However they are worded, all statements below give machine-learned estimates of the named method's results, not calculations or measurements. Some random noise has been added.

Method: estimated HSE06; property: overall cluster binding energy (all species neutral, positive when more stable than the fully separated parts); structure: a dopant-vacancy complex of composition Bi2Zn2V in Ge; value: 5.3 eV.
With the estimated HSE06 functional, the association energy (energy released on pairing) for neutral pair from neutral constituents for a complex of tungsten at a substitutional site and sulfur at an interstitial site in α-Ge works out to 0.9 eV.
Next is interstitial Zn adjacent to Si-site P in zinc-blende SiGe (an ordered alloy), where estimated HSE06 puts the binding energy E$_b$ (neutral pair from neutral constituents, positive means attraction) at 0.7 eV.
According to estimated HSE06, the binding energy (neutral pair from neutral constituents, isolated defects minus complex) for the sulfur–antimony complex (S_i–Sb_Si) in silicon-I equals about 0.5 eV.
Question: For a defect pair of sodium on the silicon site and nickel on the silicon site in zinc-blende Si0.5Ge0.5 (alloy in an ordered configuration), what is the binding energy (positive if they attract) (between neutral defects) in estimated HSE06? Answer: 0.9 eV.
For one ruthenium atom in an interstitial position held at the N3V cluster in diamond-cubic Ge (Fd-3m), the sequential binding energy (energy with which the preformed neutral cluster holds one further neutral interstitial) at the estimated HSE06 level of theory is 1.3 eV.
Property: capture energy (drop in energy on adding one neutral interstitial to the neutral cluster); system: interstitial manganese trapped by a single B4V defect in diamond cubic Si (Fd3̄m, cubic); estimated HSE06 value: 2.10 eV.
We consider Na on Ge's site next to interstitial Fe in diamond-cubic Ge (Fd-3m), for which the estimated HSE06 pairing energy for neutral defects (positive = bound) is 2.0 eV.
[estimated HSE06] The capture energy (drop in energy on adding one neutral interstitial to the neutral cluster) for the Ga3V cluster in germanium (Ge) with a single palladium interstitial attached is about 3.3 eV.
Within the estimated HSE06 approximation, the incremental interstitial binding energy for an extra tantalum atom between lattice sites added to a dopant-vacancy complex of composition Be2V in α-Ge (remark: all defects neutral) takes the value 3.3 eV.
Here the pair binding energy (neutral defects, energy cost of separating the pair) for B on Si's site next to Pd on Si's site in diamond cubic Si (Fd-3m) is given by estimated HSE06 as 0.3 eV.
Estimated HSE06 puts the pairing energy for neutral defects (positive means attraction) for Cu on Si's site next to Sr on Si's site in zinc-blende SiGe (F-43m, an ordered alloy) at 0.9 eV.
